ML-r2SCAN+rVV10 gives amorphous silicon strontium oxynitride (Si0.86Sr0.14O0.78N0.72) (remark: a learned potential made the glass) an E_form of -2.05 eV atom⁻¹.

ML-r2SCAN+rVV10 predicts that RbGd2CuSe4 (space group Cmcm) has an average electron effective mass of 0.70 m0.